Li8Ca3Ge9Br32 (C2/m) | ML-r2SCAN+rVV10 | valence band DOS mass 3.18 m₀
Mg₄Li₃O₈ (C2/m) | ML-r2SCAN+U | valence band DOS mass 5.5 m₀
K₂H₆TeO₆Cl₂ (P2₁/c) | ML-r²SCAN | valence band DOS mass 16.0 m₀
Mg₂SrSe₂ (Pnma) | ML-r²SCAN | valence band DOS mass 1.96 m₀